Estimates for ideal, clean interfaces

hexagonal BaAg5(10-10)/trigonal La2O3(0001) interface | ML-predicted r2SCAN+rVV10 (remark: this method failed a lab check: work of separation) | work of separation: 0.8 J/m²
hexagonal AuSn(10-10)/trigonal CaMg2As2(0001) interface | ML-predicted r2SCAN+rVV10 (remark: this method failed a lab check: work of separation) | work of separation: 0.9 J/m²
tetragonal MoO2(100)/monoclinic Ta2Se3(10-1) interface | ML-predicted r2SCAN+rVV10 | work of separation: 0.4 J/m²
hexagonal ScB2(11-20)/orthorhombic W2C(010) interface | ML-predicted r2SCAN+rVV10 | work of separation: 4.8 J/m²
P63/mmc AlTi4N3(0001) on Fm-3m ZrB12(111) | ML-predicted r2SCAN+rVV10 | work of separation: 8.3 J/m²
cubic TaC(100)/orthorhombic CuTe(001) interface | ML-predicted r2SCAN+rVV10 | work of separation: 0.9 J/m²
orthorhombic Pd3B(001)/rock-salt KF(100) interface | ML-predicted r2SCAN+rVV10 (remark: this method failed a lab check: work of separation) | work of separation: 0.4 J/m²
L12 NbIr3(100)/orthorhombic CaZrO3(010) interface | ML-predicted r2SCAN+rVV10 (remark: this method failed a lab check: work of separation) | work of separation: 2.9 J/m²
R-3m PtCoO2(01-12) on I4/mmm Cs2HgO2(110) | ML-predicted r2SCAN+rVV10 (remark: this method failed a lab check: work of separation) | work of separation: 0.8 J/m²
delafossite PtCoO2(0001)/cubic InP(111)B interface | ML-predicted r2SCAN+rVV10 (remark: this method failed a lab check: work of separation) | work of separation: 4 J/m²
Al(111)/TaN(10−11) (ε-TaN structure) stack | ML-predicted r2SCAN+rVV10 (remark: this method has passed no lab check, and failed one on pairs that react) | work of separation: 2.5 J/m²
cubic ScPt(111)/cubic Ir(110) interface | ML-predicted r2SCAN+rVV10 | work of separation: 4.8 J/m²